Estimates, from a fitted model

# ML-estimated enthalpy of formation from the elements [eV per atom]; ML-estimated fusion temperature [K]; ML-estimated bulk modulus B [GPa]; ML-estimated total thermal conductivity [W/(m K)]
NiGeO3, -1.7 1900 203 9.7
LuSeBrO3 (P-1), -2.2 1200 42.9 1.97
TiH3, -0.27 1000 115 20.1
Co2ErGe, -0.58 1600 144 16.6
Se3Br2O9, -0.57 400 18.9 2.04
SrNaPO4, -3.0 1600 72 2.03
Sc2TeIr3, -0.8 2000 162 9.4
GdSeF, -3.1 1900 86 2.87
Au0.1Ir0.9Bi2, -0.05 1100 103 1.50
Ag2MoS4, -0.35 860 19.6 1.30
CsSe, -1.1 890 13.7 0.69
Er7H9Se6O27, -2.1 1100 74 1.98
Zr0.47Al0.53O1.91, -3.6 2200 210 4.69
Ga2Te3Se9, -0.27 750 24.7 0.86
Nd5Pt3, -0.9 1600 73 4.35
AuPt, 0.03 1600 227 124
NaCdF3, -2.6 1100 57 2.27
CuBa0.3Eu0.7, -0.16 880 29.2 12.2
BaLi5Ge2F15, -3.2 850 46.6 1.76
AuAs2, -0.02 890 100 15.0
ClCrKNaO5, -1.7 740 23.8 1.57
HfHg, -0.23 1700 112 28.2
Sr3Br2O2, -2.9 1600 50 1.96
CdHfS3, -1.4 1500 65 1.63
TlPb, -0.05 520 32.8 26.5
BP3Br2, -0.31 610 14.5 4.03
Sm2Se3O9, -2.1 1100 45.7 1.62
AlAu2, -0.34 1100 137 37.1
MnNi2O4, -1.6 1800 175 6.8
Bi2Hg3Se2Cl8, -0.80 660 24.2 0.377
GdRh4, -0.39 2000 176 20.9
LaCo0.99Mn0.01O2.992, -2.6 2000 146 4.88